Surrogate-model predictions

baddeleyite-type HfO2, manganese–nitrogen complex (Mn_i–N_O) by ML-predicted HSE06 => association energy (energy released on pairing) for (N_O–Mn_i)[2+] formed from N_O[-] + Mn_i[3+] 1.89 eV
α-Al2O3 (R-3c), vacancy of Al next to interstitial Cu by ML-predicted HSE06 => association energy (energy released on pairing) for p-type limit, E_F = E_v 0.18 eV
3C-CSi, zirconium–nitrogen complex (Zr_Si–N_C) by estimated HSE06 => association energy (energy released on pairing) for neutral pair from neutral constituents 0.57 eV